* Cmcm BaPd(010) on P21/m HfSe3(101), fit 3: ML-r2SCAN+rVV10 with HSE06 band edges (remark: this method failed a lab check) Schottky barrier Φ$_n$ 0.46 eV